crystal  symmetry  functional  mean electron mass [m_e]
C17H15BrO  P-1, triclinic  ML-r²SCAN+rVV10  6
IrAgCaF6  P-31c, trigonal  ML-DFT (r2SCAN)  0.7
CuLuCaSeS2  Cmcm, orthorhombic  ML-DFT (r2SCAN)  0.7
FeCd2Si2As4P2  P212121, orthorhombic  ML-r²SCAN+rVV10  1.2
Pt(CO3)2  P-1  ML-r²SCAN+U+rVV10  2.2
Ba2OSe  R-3m, rhombohedral  ML-r²SCAN+rVV10  0.5
BaCl2·H2O  Pnma, orthorhombic  ML-DFT (r2SCAN)  0.4
C14H17IO3  P-1, triclinic  ML-r²SCAN+rVV10  7
Sr2B5O9Cl·H2O  P1, triclinic  ML-DFT (r2SCAN)  0.6
Cs8Ge2Se3Cl6  Pca21, orthorhombic  ML-r²SCAN+rVV10  1.5
Ta2PdO6  Pmna, orthorhombic  ML-DFT (r2SCAN)  1.1
SnAl3In3ZnN8  P1, triclinic  ML-r²SCAN+rVV10  0.19